Approximate values from a learned model for real and hypothetical materials

Compound, Space group, System, Functional, Remark, Result
molybdenum(110)/single-layer gallium selenide junction, -, -, ML-r2SCAN+rVV10, -, unrelaxed W_sep 1.36 J m⁻²
MgZnSb4, C2, -, ML-r2SCAN+rVV10, -, "Tr(κL)/3 of the isotopically pure material at room temperature (BTE, r2SCAN functional) 2.82 W/m·K"
"Pt₃Y/hafnium oxide, with 7 interfacial O atoms per nm²", -, -, ML-r2SCAN meta-GGA, a learned potential made the glass, rigid work of separation 3.50 J m⁻²
YNi3Al2, Cmmm, -, ML-r2SCAN meta-GGA, -, Drude plasma frequency 4.81 eV
amorphous Al50N34Zr16 oxide, -, -, ML-r2SCAN+rVV10, a learned potential made the glass, mass density (ρ) 3.77 g/cm^3
"Ge-Sb-Se-Sr glass (26 at.% Sb, 22 at.% Se and 16 at.% Sr, balance Ge)", -, -, ML-r2SCAN+rVV10, a learned potential made the glass, energy of formation ΔEf -0.37 eV atom⁻¹
Ba-Al-O glass (cation ratio Ba:Al = 85:15), -, -, ML-r2SCAN with HSE06's shift, a learned potential made the glass; this method failed a lab check, predicted Tauc bandgap Eg 3.75 eV
Rb₂Mg₂S₃ (rubidium magnesium sulfide), Pnma, -, ML-r2SCAN+rVV10, -, E_form -1.56 eV atom⁻¹
RbNaZrF₆ (rubidium sodium zirconium fluoride), P3̄1c, -, ML-r2SCAN+rVV10, -, mh* 32.1 m₀
PtCuZn2, Pmmn, -, ML-DFT (PBEsol), -, electron-phonon resistivity at 300 K 6.4 μΩ cm
intermetallic Er₂V(001) surface, Pnma, -, ML-r2SCAN meta-GGA, -, vacuum work function 3.09 eV
intermetallic GdMgW₄, R3̄, -, ML-r2SCAN meta-GGA, -, E_form 0.14 eV atom⁻¹
amorphous Mg14Te54S32, -, -, ML-r2SCAN+rVV10, a learned potential made the glass, mass density (ρ) 4.62 g/cm^3
PtTl/hafnium oxide, -, -, ML-r2SCAN meta-GGA, a learned potential made the glass, rigid work of separation 0.38 J m⁻²
Mg(0001) on LiAlO2(100) (γ-LiAlO2 structure), -, -, ML-r2SCAN+rVV10, this method failed a lab check, W_sep 0.31 J m⁻²
β-Al₁.₂₅In₀.₅Ga₀.₂₅O₃/β-In₀.₅Al₀.₅GaO₃ interface on β-In₀.₅Ga₁.₅O₃(010), -, -, an ML model of a dielectric-dependent hybrid + spin-orbit coupling, this method failed a lab check, valence band offset Ev(β-Al₁.₂₅In₀.₅Ga₀.₂₅O₃) − Ev(β-Al₀.₅In₀.₅GaO₃) -0.32 eV
Ba₂RhN (barium rhodium nitride), I4̄2d, -, ML-r2SCAN+rVV10, -, predicted electronic band gap 0.00 eV
In-W-Lu-O glass (cation ratio In:W:Lu = 80:15:5), -, -, ML-r2SCAN+rVV10, a learned potential made the glass, energy of formation ΔEf -1.98 eV atom⁻¹
Al₀.₆₂₅In₀.₃₇₅Sb/Ga₀.₅₆₂₅Al₀.₄₃₇₅Sb interface on Ge(110), -, -, ML-HSE06 + spin-orbit coupling, this method failed a lab check, conduction band offset Ec(Al₀.₄₃₇₅Ga₀.₅₆₂₅Sb) − Ec(In₀.₃₇₅Al₀.₆₂₅Sb) 0.18 eV
aluminum silicon yttrium oxide glass (Al₀.₄₅Si₀.₃Y₀.₂₅O₁.₆₅), -, -, ML-HSE06 hybrid DFT, a learned potential made the glass, predicted electronic gap counting tail states 5.56 eV
La4Al13TePd, R3m, -, ML-r2SCAN meta-GGA, -, Drude plasma frequency 2.73 eV
Hg impurity in Co at T = 900 K, -, -, ML-r2SCAN meta-GGA, -, free energy of solute segregation to grain boundaries -0.69 eV
SiO₂, Pbca, "neutral O-site vacancy, O-rich limit", ML-r2SCAN+rVV10, -, E_form 6.01 eV
indium nitride (0001)B/strontium hafnate (010) junction, -, -, ML-r2SCAN+rVV10 with HSE06 band edges, -, valence band offset Ev(InN) − Ev(SrHfO₃) 1.21 eV